Predictions of a model fitted to DFT for real and hypothetical materials

Task: estimate the ML-DFT (r2SCAN) result for the (1 1 0) surface plane of cubic In2Rb in Pm-3m, cubic.
Answer: E_surf 0.3 J/m^2